Estimates, from a fitted model

Columns: ML-estimated volume per atom [Å³]; ML-estimated bulk modulus B [GPa]
Sr$_2$VBr$_5$O$_{17}$ = 15.14 30.7
Ga$_5$H$_4$S$_4$Br$_2$ = 20.9 16.5
Li3Ti4F19 [P-1] = 12.69 17.2
Y$_2$BiCl$_7$ = 28.5 23.6
TeH$_2$C$_6$Br$_2$Ge$_2$ = 18.78 12.4
CdLiSb = 24.1 41.4
HSmSe$_2$O$_8$ = 12.90 67
CaLaO$_2$ = 15.61 120
Gd$_{0.8}$Y$_{1.2}$CBr$_2$ [P$\bar{3}$m1] = 24.5 36.6
KAlSe$_2$O$_6$ = 14.29 38.8
Nd$_3$Sc$_2$Al$_3$O$_{12}$ = 12.01 172
NaSb(SiSe$_3$)$_2$ = 26.1 24.9
Ho$_3$BTe$_9$Br$_4$N$_2$F$_2$ = 28.1 25.8
K$_2$Re$_3$O$_2$Se$_5$As$_2$ = 24.0 28.9
Rb$_{0.96}$K$_{0.04}$GaCr$_2$O$_8$ = 15.84 30.1
AsYBr6 [Pnma] = 33.3 11.8